# Output of a DFT surrogate for real and hypothetical materials

| Compound | Space group | Case | Functional | Remark | Result |
|---|---|---|---|---|---|
| Mo2C(101) [Pbcn] deposited on GeS(100) [Pnma], coincidence cell 2 | - | - | ML-r2SCAN+rVV10 | this method failed a lab check | separation work 2.30 J m⁻² |
| La2Ni4AgSi3 | P-4m2, tetragonal | neutral Si vacancy (V_Si), Si-rich conditions | ML-DFT-r2SCAN | - | formation enthalpy 2.32 eV |
| SrTh3As4 | Pm-3m, cubic | - | ML-DFT-r2SCAN | - | bulk elastic modulus 89 GPa |
| Co2Ni2Pt | I4/mmm, tetragonal | Ni vacancy (V_Ni) diffusion, path: the easiest | ML-r2SCAN on a learned potential's paths | - | migration energy barrier 1.18 eV |
| BaZnTe6Se2S10 | R3m, rhombohedral | Se vacancy (V_Se), optimal growth conditions for forming the defect | ML-r2SCAN+rVV10 with HSE06 band edges | further charges may be stable | formation energy (EF = Eg/2) 0.63 eV |
| amorphous SiO2/HfO2 interface modified by an oxide layer of 75 at.% Ho and 25 at.% Ti on a cation basis | - | - | ML-DFT-r2SCAN | a learned potential made the glass; this method failed a lab check; the HfO2 is largely crystalline | threshold voltage shift -0.246 V |
| K2CeP2(0001) [P-3m1] covered by TiN(100) [Fm-3m] | - | - | ML-r2SCAN+rVV10 with HSE06 band edges | this method failed a lab check | barrier height ΦBn 1.01 eV |
| Mg2Mo3O8 | P63mc, hexagonal | Dy atom occupying a Mg lattice site (Dy_Mg) | ML-DFT-HSE06 | further charges may be stable; 4f levels left out | (+1/0) thermodynamic transition level above the valence band edge 2.30 eV |
| CaHfNi2Sb2 | I-42d, tetragonal | - | ML-r2SCAN and r2SCAN+rVV10 | - | high-frequency dielectric constant 17.7 |
| DyY2Pa3Ni2B24Ir4 | P4mm | - | ML-DFT-r2SCAN | 4f levels left out | estimated E_gap 0.00 eV |
| monolayer ZrSe3 on Al(111) | - | - | ML-r2SCAN+rVV10 with HSE06 band edges | this method failed a lab check | barrier height ΦBn 0.32 eV |
| TaCoW | P-3m1, trigonal | (01-11) slab | ML-RPBE | - | adsorption energy of atomic oxygen at the GGA-RPBE level -2.00 eV |
| Ag(001) on ReB2(10−10) (rhenium diboride structure) | - | - | ML-r2SCAN+rVV10 | this method failed a lab check | ideal work of separation (W_sep) 2.72 J m⁻² |
| Ir6Pt2B8Br3 | P-1 | (001) surface | ML-DFT-r2SCAN | - | r²SCAN ΔE_ads(O) 1.14 eV |
| CaBi2O4 | C2/m, monoclinic | Ni atom occupying a Ca lattice site (Ni_Ca), optimal growth conditions for forming the defect | ML-r2SCAN with HSE06 band edges | further charges may be stable | formation energy (EF = Eg/2) 0.47 eV |
| HfNbMnFe | F-43m | - | ML-DFT-r2SCAN | - | ħω_p 3.30 eV |
| MgZnGaO3 | P3m1, trigonal | - | ML-DFT-HSE06 | - | high-frequency dielectric constant 3.89 |
| Lu2WO6 | P212121, orthorhombic | H interstitial (H_i) | ML-r2SCAN with HSE06 band edges | further charges may be stable | (0/−1) thermodynamic transition level above the valence band edge 4.56 eV |
| Ce3Sc9Ge2N16 | P321, trigonal | - | ML-DFT-r2SCAN | - | bulk elastic modulus 176 GPa |
| CdHgS2 | Pna21, orthorhombic | - | ML-r2SCAN+rVV10, quasi-harmonic to first order | - | direction-averaged linear expansion coefficient αL(300 K) computed with the r2SCAN functional 3.4 10⁻⁶/K |
| CsGeSbTe3 | Fmmm, orthorhombic | - | ML-r2SCAN+rVV10 | - | estimated E_gap 0.37 eV |
| InxGa1−xAs (x = 0.0625)/Al0.6875Ga0.3125As0.625Sb0.375 heterojunction grown on GaAs(001) | - | - | ML-HSE06 + SOC | this method failed a lab check | Ev(first layer) - Ev(second layer) -0.23 eV |
| PdTa on amorphous Al2O3 | - | - | ML-DFT-r2SCAN | a learned potential made the glass | unrelaxed work of adhesion 1.78 J m⁻² |
| K2CeUO6 | Fm-3m, cubic | - | ML-r2SCAN0 | - | high-frequency dielectric constant 3.88 |